Estimated by a model fitted to DFT

According to ML-r2SCAN+rVV10, andalusite-structured Al2SiO5(101) with a Ni(001) overlayer (remark: this method failed a lab check: a work of adhesion's change between two substrates) has an ideal work of separation of 1.23 J/m2. According to ML-r2SCAN+rVV10, a Tm(10-10) [P63/mmc]/P(010) [Cmce] junction (remark: this method failed a lab check: work of separation) has an ideal work of separation of 2.54 J/m2. According to ML-r2SCAN+rVV10, P-6m2 WC(11-20) on P4/mmm NbRu(110) has an ideal work of separation of 5.14 J/m2. At the ML-r2SCAN+rVV10 level, a TmAu(100) [Pm-3m]/TiAl3(101) [I4/mmm] junction shows an ideal work of separation of 3.11 J/m2. At the ML-r2SCAN+rVV10 level, Pm-3m NbRh3(100) on P63/m Nb3S4(10-10) shows an ideal work of separation of 2.29 J/m2. According to ML-r2SCAN+rVV10, a TaB2(10-12) [P6/mmm]/CuInO2(11-20) [R-3m] junction (remark: this method failed a lab check: work of separation) has an ideal work of separation of 2.52 J/m2. According to ML-r2SCAN+rVV10, P63/mmc Ti3Al(0001) on Immm RbO(011) (remark: this method failed a lab check: work of separation) has an ideal work of separation of 0.51 J/m2. According to ML-r2SCAN+rVV10, an YPd3(111) [Pm-3m]/BaTiO3(11-20) [R3m] junction (remark: this method failed a lab check: work of separation) has an ideal work of separation of 1.38 J/m2.